These calculated values have been blurred a little, so none is exact.

Q: What is the approximate r2SCAN meta-GGA activation energy of diffusion for diffusion of the Pt_Ni-V_Ni complex in fcc Ni? A: about 2.40 eV.
This section concerns F on O's site next to In on Hf's site in monoclinic HfO2 (P21/c), whose lowest energy found relative to the nearest pair (charge 0, 3.92 Å apart) in approximate r2SCAN meta-GGA is 0.50 eV.
The approximate HSE06 hybrid DFT binding energy (positive if they attract) (between neutral defects) for Hf on La's site next to interstitial O in hexagonal La2O3 (P-3m1) (remark: a level of Hf_La(0) may be missing) is about 3.22 eV.
Approximate r²SCAN+rVV10 work of separation for Cu(111) in contact with VSi₂(0001): 3.3 J/m².
Modelling the V_O–Hf_Ga pair in monoclinic Ga₂O₃ with approximate HSE06 hybrid DFT, one finds that the binding energy (positive if they attract) (between neutral defects) is -0.69 eV.
The approximate r2SCAN meta-GGA prediction for the binding energy (positive if they attract) (Si_In(+1) + v_As(+1) → Si_In–v_As(+2)) of the V_As–Si_In pair in CuAu-type In₀.₅Ga₀.₅As (chemically ordered alloy) is -0.86 eV.
Going by approximate r2SCAN meta-GGA, the segregation energy at the deepest site for Rh-doped Al at 900 K should be about -0.79 eV.
The segregation energy from the bulk obtained with approximate r²SCAN (VASP, unrelaxed, k points: 4, spin orbit: False) for P substituting for Si in atomic layer 1 of the interface between amorphous Pt₀.₅₀Si₀.₅₀ and Si (site 1, coordinated by 2 Pt and 2 Si, sample 3) is -0.88 eV.
Going by approximate HSE06 hybrid DFT, the transition level above valence band (+2/+1) for Mg vacancy in MgO (Fm-3m) should be 0.2 eV.
The migration barrier (along [0 0 1]) that approximate r2SCAN meta-GGA assigns to He hopping between interstitial positions in rutile SnO₂ (neutral) is 0.97 eV.
